- AgBiTe2 (silver bismuth telluride) in R3m: ML-r²SCAN+rVV10 cohesive energy of the solid 2.81 eV/atom
- intermetallic SrCa5Pd6 in Cmmm: ML-r2SCAN meta-GGA cohesive energy of the solid 3.73 eV/atom
- AgAlGeS4 in I-4: ML-r2SCAN meta-GGA cohesive energy of the solid 3.84 eV/atom
- K8Pd4B3O18 in Pm-3m: ML-r2SCAN meta-GGA cohesive energy of the solid 4.30 eV/atom